distorted inverse spinel LiCuVO$_{4}$
functional: ML-hybrid DFT (HSE06)
high-frequency dielectric constant: 4.21

amorphous Zr44La34Se22 oxide
functional: ML-r2SCAN+rVV10
remark: a learned potential made the glass
mass density: 5.52 g cm⁻³

a-Si–Sr–Y–Ta–O–N (19.4 at.% Si, 14.1 at.% Sr, 4.4 at.% Y, 2.4 at.% Ta, 47.7 at.% O and 11.9 at.% N)
functional: ML-DFT (r2SCAN)
remark: a learned potential made the glass
predicted band gap including tail states: 3.40 eV

Lu$_{2}$MnSe$_{4}$ spinel, lead on the manganese site ($\mathrm{Pb_{Mn}}$)
functional: ML-hybrid DFT (HSE06)
remark: further charges may be stable
(1+/0) defect level above the top of the valence band: 0.49 eV

PbInCrCl6 (P312)
functional: ML-r2SCAN+U+rVV10
electron band mass: 4.2 mₑ

a-Tm$_{0.9}$Nb$_{0.1}$O$_{1.6}$/1L-WSe$_{2}$ interface
functional: ML-r2SCAN with hybrid band edges
remark: a learned potential made the glass; this method failed a lab check; 4f levels left out
conduction-band offset ΔE$_{c}$ (Tm$_{0.9}$Nb$_{0.1}$O$_{1.6}$ minus WSe$_{2}$): 2.27 eV

copper vanadium sulfide (Cu$_{3}$VS$_{4}$) (P$\bar{4}$3m, No. 215), bromine on the sulfur site ($\mathrm{Br_{S}}$), optimal growth conditions for forming the defect
functional: ML-r2SCAN with HSE06 band edges
remark: further charges may be stable
defect formation enthalpy with the Fermi energy at midgap: 1.14 eV

ZnO (10$\bar{1}$0)/ScSi interface
functional: ML-DFT (r2SCAN)
specific interface energy γ$_{i}$: -3.08 J/m2